# Properties predicted by machine learning for materials that may not exist (not calculations)

formula  symmetry  system  method  remark  result
CrU2N3  P3m1, No. 156  -  ML-DFT (r2SCAN)  -  K_0 191 GPa
La2Y2Co6TeO14  P-6  -  ML-DFT (r2SCAN)  without LO-TO splitting  top zone-centre optical mode 670 1/cm
Al(100)/1L MoSSe (S side down)  -  -  ML-r2SCAN+rVV10 with HSE06 band edges  this method failed a lab check  electron barrier height 0.39 eV
Ba(BF4)2  C2/m, No. 12  -  ML-DFT (r2SCAN)  -  average linear thermal expansion coefficient at 300 K 24.2 10⁻⁶/K
Co6OsPt  P-6m2, No. 187  (0001) surface plane  ML-DFT (r2SCAN)  -  work function 5.09 eV
Pd in Al at 500 K  -  -  ML-DFT (r2SCAN)  -  free energy change per solute atom on segregation from the bulk to grain boundaries -0.38 eV
amorphous Mo54Co17P29  -  -  ML-DFT (r2SCAN)  a learned potential made the glass  mass per unit volume 8.47 g/cm3
RuBi4  P4/nbm, No. 125  -  ML-r2SCAN+rVV10  -  free-carrier plasma frequency 3.44 eV